Surrogate-model predictions

When sodium at a hafnium site beside a Na_Hf substitution in monoclinic HfO2 is calculated with ML-estimated HSE06, the binding energy (positive if they attract) (Na_Hf(0) + Na_Hf(0) → Na_Hf–Na_Hf(0)) is 1.2 eV.